Estimates, from a fitted model

For each compound: ML-estimated thermal conductivity k [W/(m K)]; ML-estimated volume per atom [Å³]; ML-estimated Debye temperature [K]; ML-estimated Young's modulus [GPa]
trigonal Si₂Te₆Zn₃ [P3̄1c] is 1.9, 28.8, 183, 41
O2Pt0.05Ti0.95 is 6.1, 10.70, 693, 250
cubic PbSe₀.₉₉₆I₀.₀₀₄ [Fm3̄m] is 1.7, 28.8, 163, 67
Al2Ti2O7 is 4.5, 11.16, 680, 220
potassium calcium hydride (KCaH₃) is 5.5, 17.32, 426, 47
CdBe2Sb2 is 4.3, 20.6, 261, 70
AgCeS2 is 1.1, 22.6, 240, 71
O₇SeTe₂ is 1.8, 14.86, 245, 51
DyNi₃Si₉ is 21, 14.68, 555, 210
cubic Li₂Te₀.₀₄S₀.₉₆ [Fm3̄m] is 7.5, 16.00, 542, 72
AgAs₂Er₂MgSb is 1.5, 23.8, 254, 90
Ge₂KLuO₆ is 3.4, 14.30, 392, 110
Tl3NbSe4 [I-43m] is 0.33, 29.9, 116, 22
Ni8Sn3Ge is 22, 13.23, 301, 140
Yb-Cd-Sn compound YbCd₂Sn₂ is 19, 26.0, 177, 49
CdCr₂Se₃.₆Te₀.₄ is 2.5, 22.6, 228, 69
NdMn2P2 is 4.7, 17.40, 355, 130
barium cerium selenide (BaCe₂Se₄) is 1.0, 28.5, 220, 70
PbCl₁.₉₂Br₀.₀₈ is 0.54, 26.3, 146, 27
Nb3O25S2Tb13 is 1.3, 14.12, 407, 180
Te₀.₀₀₄₂As₀.₉₉₅₈ is 18, 22.0, 274, 76
BaCaSrSb2 is 1.1, 38.4, 193, 44
FI₄Nb is 0.75, 34.3, 120, 21
gallium copper sulfide (Ga₁.₀₄Cu₀.₉₆S₂.₈) is 3.0, 19.55, 289, 62
Yb3NbSe7 is 0.76, 23.5, 206, 70
lithium yttrium lutetium fluoride (LiY₀.₈Lu₀.₂F₄) is 4.5, 11.87, 409, 90
Na5Hf4F21 is 2.3, 13.50, 301, 57
AsCH₃Se₃Sn is 1.4, 19.95, 161, 18
As₀.₉₇P₀.₀₃S is 1.5, 25.4, 170, 18
FK₅O₁₆Pr₄Sn₄ is 2.0, 15.68, 388, 120
AsF₉K₃Rb is 0.9, 16.89, 235, 26
zinc iron chromium oxide (ZnFe₁.₉₇Cr₀.₀₃O₄) is 7.3, 10.66, 540, 180